Learned estimates of DFT results for possibly hypothetical materials (not simulated directly)

Within ML-r2SCAN+rVV10, InLaMnS₃ [P2₁/m] is found to have a highest longitudinal phonon frequency at gamma of 337 cm-1.
Within ML-r2SCAN+rVV10, As₂BaCa₂ [P-3m1] is found to have a highest longitudinal phonon frequency at gamma of 244 cm-1.
Within ML-DFT (r2SCAN), AgF₂NbO₂ [P2₁/m] is found to have a highest longitudinal phonon frequency at gamma of 940 cm-1.
Within ML-r2SCAN+rVV10, Ca3SrS4 [Cmmm] is found to have a highest longitudinal phonon frequency at gamma of 339 cm-1.
BrCeH₂O₈Sc₄ [Cc] was studied in ML-r2SCAN+U, where its highest longitudinal phonon frequency at gamma equals 3377 cm-1.
Within ML-DFT (r2SCAN), Be10Si3O16 [Pmn21] is found to have a highest longitudinal phonon frequency at gamma of 1165 cm-1.
CaEr2Te4 [P2/m] was studied in ML-r2SCAN+rVV10, where its highest longitudinal phonon frequency at gamma equals 206 cm-1.
Ga₄O₇Sr [Pmn2₁] was studied in ML-DFT (r2SCAN), where its highest longitudinal phonon frequency at gamma equals 814 cm-1.
Within ML-r2SCAN+rVV10, ordered BaTe₀.₂₅Se₀.₇₅ [P2/c] is found to have a highest longitudinal phonon frequency at gamma of 165 cm-1.
Within ML-r2SCAN+U, LaAcO2Te [Pmmn] is found to have a highest longitudinal phonon frequency at gamma of 515 cm-1.
Within ML-DFT (r2SCAN), Ba₂IInO₃ [P4/nmm] is found to have a highest longitudinal phonon frequency at gamma of 596 cm-1.
TiOF [Pmmn] was studied in ML-r2SCAN+U+rVV10, where its highest longitudinal phonon frequency at gamma equals 756 cm-1.